Surrogate-model predictions

crystal, theory, remark, interfacial work of separation [J/m2]
hexagonal Be (0001) with a tetragonal W2B (211) overlayer, ML-estimated r2SCAN+rVV10, -, 4.3
Im-3m Nb(100) on Fm-3m Ag(111), ML-estimated r2SCAN+rVV10, -, 2.6
P-31m Ta2N(10-10) on Fd-3m LaPt2(111), ML-estimated r2SCAN+rVV10, -, 3.5
orthorhombic YGe3 (021) with a TiSi2 (111) (Fddd) overlayer, ML-estimated r2SCAN+rVV10, -, 1.9
rhombohedral BaGeF6 (11-20) with a TiSi2 (001) (Fddd) overlayer, ML-estimated r2SCAN+rVV10, this method failed a lab check: work of separation, 0.7
monoclinic LaNbO4 (010) with a fcc Rh (111) overlayer, ML-estimated r2SCAN+rVV10, this method failed a lab check: work of separation, 1.1
cubic RuAl (110) with a cubic LaSn3 (100) overlayer, ML-estimated r2SCAN+rVV10, -, 2.8
cubic BaO (100) with a Heusler Co2MnSn (100) overlayer, ML-estimated r2SCAN+rVV10, this method failed a lab check: work of separation, 1.4
c-BN (111)B with a rhombohedral InSe (0001) overlayer, ML-estimated r2SCAN+rVV10, -, 0.4
R-3 Mo3Te4(01-12) on Fm-3m ZrO2(110), ML-estimated r2SCAN+rVV10, this method failed a lab check: work of separation, 0.6
fcc Cu (100) with a cubic YZn (111) overlayer, ML-estimated r2SCAN+rVV10, -, 2.9
monoclinic Ni3Sn4 (100) with a hexagonal Ti (10-11) overlayer, ML-estimated r2SCAN+rVV10, -, 3.9